Machine-learning estimates for known or invented materials (not calculations):

With ML-r²SCAN+SOC, we obtain for Cs₃As₂Cl₉ (P3̄m1, #164) a conduction spin splitting coefficient α of 0.000 eV Å. Calculations on CsBaYZnH₈ (Pmc2₁, #26) with ML-r²SCAN+SOC yield a conduction spin splitting coefficient α of 0.099 eV Å. With ML-r²SCAN+SOC, we obtain for FrCs₂InCl₄ (P2/m, #10) a conduction spin splitting coefficient α of 0.000 eV Å. With ML-r²SCAN+SOC, we obtain for Mo₂B₂O₉ (Pn3̄, #201) a conduction spin splitting coefficient α of 0.000 eV Å. With ML-r²SCAN+SOC, we obtain for SrNi₂GeSe₄ (I222, #23) a conduction spin splitting coefficient α of 0.137 eV Å. Calculations on Ba₂SrWO₆ (Fm3̄m, #225) with ML-r²SCAN+SOC yield a conduction spin splitting coefficient α of 0.000 eV Å. Calculations on La₃BS₆ (Cmc2₁, #36) with ML-r²SCAN+SOC yield a conduction spin splitting coefficient α of 0.055 eV Å. With ML-r²SCAN+SOC, we obtain for Li₂SrTh₂Mo₆O₂₄ (P1̄, #2) a conduction spin splitting coefficient α of 0.000 eV Å. With ML-r²SCAN+SOC, we obtain for Na2LaNpO6 (R-3) a conduction spin splitting coefficient α of 0.000 eV Å. With ML-r²SCAN+SOC, we obtain for ordered Cd₀.₇₅Zn₀.₂₅Br₂ (R3̄m, #166) a conduction spin splitting coefficient α of 0.000 eV Å. Calculations on KBe₂SbCl₈ (R3̄, #148) with ML-r²SCAN+SOC yield a conduction spin splitting coefficient α of 0.000 eV Å. With ML-r²SCAN+SOC, we obtain for K₂BiInCl₄ (P2/m, #10) a conduction spin splitting coefficient α of 0.000 eV Å. Calculations on Mg₂ZrPuN₄ (Pnma, #62) with ML-r²SCAN+SOC yield a conduction spin splitting coefficient α of 0.000 eV Å. Calculations on La₂MnAsHCl₂F₂ (P1̄, #2) with ML-r²SCAN+SOC yield a conduction spin splitting coefficient α of 0.000 eV Å. With ML-r²SCAN+SOC, we obtain for BaAgAs (Pnma, #62) a conduction spin splitting coefficient α of 0.000 eV Å. With ML-r²SCAN+SOC, we obtain for ZnLaAlO₄ (Imma, #74) a conduction spin splitting coefficient α of 0.000 eV Å. With ML-r²SCAN+SOC, we obtain for FrLiTiSe₃ (Cmcm, #63) a conduction spin splitting coefficient α of 0.000 eV Å. With ML-r²SCAN+SOC, we obtain for Ag₂Sr₂SeO₆ (C2/m, #12) a conduction spin splitting coefficient α of 0.000 eV Å. With ML-r²SCAN+SOC, we obtain for SbTeI (Fddd, #70) a conduction spin splitting coefficient α of 0.000 eV Å. Calculations on LuTiO3Br (C2/m) with ML-r²SCAN+SOC yield a conduction spin splitting coefficient α of 0.000 eV Å. With ML-r²SCAN+SOC, we obtain for K₅Sb₃ (R3̄, #148) a conduction spin splitting coefficient α of 0.000 eV Å. With ML-r²SCAN+SOC, we obtain for LiHI₂ (I4/mcm, #140) a conduction spin splitting coefficient α of 0.000 eV Å. With ML-r²SCAN+SOC, we obtain for Ba₂ZnSO₆ (P2₁, #4) a conduction spin splitting coefficient α of 0.059 eV Å. With ML-r²SCAN+SOC, we obtain for CdInBS4 (P1) a conduction spin splitting coefficient α of 0.077 eV Å.